Output of a DFT surrogate for known or invented materials (not calculations):

Re2O4Cl5 in P43 by ML-r2SCAN+rVV10 => formation energy -1.26 eV/atom
glassy Mn0.43H0.35Si0.22 (mass density 1.998 g cm⁻³) by ML-r2SCAN+rVV10 (remark: a learned potential made the glass) => formation energy 0.04 eV/atom
a-SiO2/a-HfO2 interface with Y–Ga oxide interlayer (cation ratio 75:25) by ML-r2SCAN (remark: a learned potential made the glass; this method failed a lab check; the HfO2 is largely crystalline) => threshold shift -0.295 V
I4/mmm Ca2ZnN2(001) on I4/mmm Sr2TiO4(001) by ML-r2SCAN+rVV10 with HSE06 band edges => valence offset (film less substrate) 2.30 eV
Fm-3m Pd(110) on Fm-3m SrO(100) by ML-r2SCAN+rVV10 (remark: this method failed a lab check) => work of separation 1.37 J/m²
cubic SnF3(100)/cubic InAs(110) by ML-r2SCAN+rVV10 (remark: this method failed a lab check) => work of separation 0.36 J/m²
IrSr2C12As in Fmmm by ML-r2SCAN => resistivity at 300 K 13.9 μΩ cm
GaAs0.3125Sb0.6875/In0.6875Al0.3125As0.125P0.875 heterojunction (substrate: InAs(001)) by ML-HSE06 + spin-orbit coupling (remark: this method failed a lab check) => hole barrier from the first layer into the second 0.76 eV